Approximate values: calculated results with some random noise added.

The table lists the approximate r2SCAN CBM of Ge relative to Si for the Ge-on-Si(001) heterointerface as about 0.3 eV.
For Ru migration by the vacancy mechanism in Rh (Fm-3m, fcc, on Rh's site, paired with a vacancy of Rh), approximate r2SCAN gives the monovacancy formation energy as about 1.42 eV.
Within approximate r2SCAN, the ΔEm for 3D migration for vacancy-mediated Au diffusion on the Ta sublattice in TaC (#225, rock-salt) comes to 4.3 eV.
Entry for Ga for Si in plane 3 (site 4, with 4 Si as neighbours) at a contact of amorphous Co0.50Si0.50 on Si, sample 3: approximate r2SCAN (VASP, relaxed) segregation energy ΔE_seg vs. bulk = about -0.48 eV.
Approximate r2SCAN predicts the upper limit of the migration energy for three-dimensional diffusion for interstitial Ni (Ni_i) diffusion in GaN (q = 0) to be 2.07 eV.
With exchange and correlation described by approximate PBE0, the metastable (+2/+1) defect level above the top of the valence band for the complex formed by a Ta atom occupying a Zr lattice site and a C atom occupying an O lattice site in monoclinic ZrO2 (#14) is about 2.93 eV.
The approximate HSE06+SOC prediction for the VBM of In0.25Ga0.75As0.625P0.375 relative to Al0.1875Ga0.8125As of In0.25Ga0.75As0.625P0.375/Al0.1875Ga0.8125As on GaAs(110) is about 0.2 eV.
Note on the Bi-for-As or Bi-for-P substitution at the heterointerface of In0.5Ga0.5As on (001)-oriented InP (impurity sheet density 0.72×10¹⁴ cm⁻²): change in band lineup (In0.5Ga0.5As minus InP) with approximate r2SCAN is 0.0 eV.
The entry for As substituting for Ge in the amorphous layer at the Ti0.33(Si,Ge)0.67/Si0.5Ge0.5 interface (site 5, coordinated by 5 Ti, 1 Ge and 1 Si, sample 2) records the approximate r2SCAN (VASP, relaxed) segregation energy ΔE_seg vs. bulk as -0.98 eV.
For the complex formed by a Sn atom occupying an In lattice site and a Sn atom occupying a Ga lattice site in ZnGaInO4 (#10, ordered alloy structure), the approximate HSE06 pair binding energy (positive if bound) for neutral pair from neutral constituents is -0.3 eV.
